Estimates for ideal, clean interfaces

[ML-predicted r²SCAN+rVV10] film of CaMg2As2(0001) on CsICl2(01-12): work of separation = 0.5 J m⁻²
[ML-predicted r²SCAN+rVV10] Fm-3m Co2FeGa(100) on I4/mmm Mn2Au(001): work of separation = 3.8 J m⁻²
[ML-predicted r²SCAN+rVV10] film of Ba2PbO4(001) on FeSi(100): work of separation = 2.4 J m⁻²
[ML-predicted r²SCAN+rVV10] film of hexagonal La(0001) on SrV2O6(001) (remark: this method failed a lab check: work of separation): work of separation = 2.2 J m⁻²
[ML-predicted r²SCAN+rVV10] film of Rb3AuO(110) on YAlO3(001): work of separation = 0.4 J m⁻²
[ML-predicted r²SCAN+rVV10] film of CuGaSe2(110) on BaCeO3(001): work of separation = 0.7 J m⁻²
[ML-predicted r²SCAN+rVV10] Fm-3m BaO(100) on Pnma SrHfO3(001): work of separation = 0.6 J m⁻²
[ML-predicted r²SCAN+rVV10] film of Y2C3(100) on ZrGe(110): work of separation = 2.1 J m⁻²
[ML-predicted r²SCAN+rVV10] film of MoB(001) on NdS2(100) (remark: this method failed a lab check: work of separation): work of separation = 1.5 J m⁻²
[ML-predicted r²SCAN+rVV10] film of SiGe(110) on ScAlN2(110) [wurtzite (10-10)]: work of separation = 1.7 J m⁻²
[ML-predicted r²SCAN+rVV10] P-6m2 NbN(10-10) on Pnma SrNbO3(010): work of separation = 2.6 J m⁻²
[ML-predicted r²SCAN+rVV10] film of hexagonal CdSe(11-20) on Cs2ZrCl6(100): work of separation = 0.2 J m⁻²
[ML-predicted r²SCAN+rVV10] film of Th(111) on AgI(111)A (remark: this method failed a lab check: work of separation): work of separation = 1.4 J m⁻²
[ML-predicted r²SCAN+rVV10] film of RbTbSe2(0001) on BaAgSb(0001): work of separation = 0.9 J m⁻²
[ML-predicted r²SCAN+rVV10] film of SrS(100) on ZnGa2Te4(100): work of separation = 0.3 J m⁻²
[ML-predicted r²SCAN+rVV10] Os(0001)/W-terminated W2B(001) interface (remark: this method has passed no lab check, and failed one on pairs that react): work of separation = 6.3 J m⁻²
[ML-predicted r²SCAN+rVV10] film of PdSb2(110) on Nb3B4(001): work of separation = 3.1 J m⁻²
[ML-predicted r²SCAN+rVV10] film of Ag(111) on PrMg2(111): work of separation = 1.8 J m⁻²
[ML-predicted r²SCAN+rVV10] film of WC(10-10) on ZnTe(110) (remark: this method failed a lab check: work of separation): work of separation = 1 J m⁻²
[ML-predicted r²SCAN+rVV10] film of SrSn2As2(0001) on Hf2Ge(101): work of separation = 1.4 J m⁻²
[ML-predicted r²SCAN+rVV10] film of ScS(100) on BiInO3(110) (remark: this method failed a lab check: work of separation): work of separation = 1 J m⁻²
[ML-predicted r²SCAN+rVV10] Cr(110)/diamond-structured C(110) interface (remark: this method failed its lab check): work of separation = 5.9 J m⁻²
[ML-predicted r²SCAN+rVV10] film of Fe4N(111) on Cu3Ge(100): work of separation = 3.7 J m⁻²
[ML-predicted r²SCAN+rVV10] P63/mmc BN(0001) on Fm-3m Li2Se(110): work of separation = 0.3 J m⁻²